Task: estimate the ML-r²SCAN+rVV10 result for TiIr3(110) deposited on Ac(111).
Answer: contact potential 1.6 eV

Task: estimate the ML-r²SCAN+rVV10 result for TiB2(0001) deposited on cubic TaN(100).
Answer: contact potential 2.7 eV